These calculated values have been blurred a little, so none is exact

wurtzite ZnO (P63mc), H interstitial immediately neighbouring a single S atom replacing O; approximate HSE06; E_B (neutral) 0.36 eV
cubic diamond (C), vacant C site beside a vacancy on the C site; approximate HSE06; binding energy (Fermi level at the conduction band's bottom) 1.77 eV
wurtzite AlN (P63mc), nearest-neighbor pair of Mg substituting for Al and C replacing a N atom; approximate HSE06; defect-pair binding energy for C_N(-1) + Mg_Al(-1) → C_N–Mg_Al(-2) -1.42 eV
MgO (Fm-3m), vacancy of Mg next to a vacancy of Mg; approximate HSE06 (remark: the host may rearrange around v_Mg–v_Mg(+1); a lower state of v_Mg–v_Mg(+1) may be missing); binding energy with the Fermi level at the valence band's top 1.17 eV